Neural-network predictions for known or invented materials

ML-r2SCAN+rVV10 predicts that NaSc(IO3)4 in P21/c has a G of 26 GPa.

ML-r2SCAN predicts that Mn6RhPt in P4/mmm has a G of 76 GPa.

ML-r2SCAN+rVV10 predicts that InAlWO6 in P321 has a G of 91 GPa.

ML-r2SCAN gives ordered Cd0.25Hg0.75S in R3m a G of 15 GPa.

ML-r2SCAN gives TbNiSn in Pnma a G of 47 GPa.

ML-LDA predicts that Sr4SbS2 in P-1 has a G of 21 GPa.

ML-r2SCAN+D4 predicts that Zr7SnS8O32 in P21/m has a G of 33 GPa.

ML-r2SCAN gives YGa2Al4 in I4/mmm a G of 34 GPa.

ML-r2SCAN predicts that Ga5Bi4 in I4/m has a G of 10 GPa.

ML-r2SCAN gives Ca15Ti16PoO48 in P1 a G of 84 GPa.

ML-r2SCAN gives YNb2Ni in R-3m a G of 40 GPa.

ML-r2SCAN+U predicts that Ba7Mn8MgO16 in I-4m2 has a G of 43 GPa.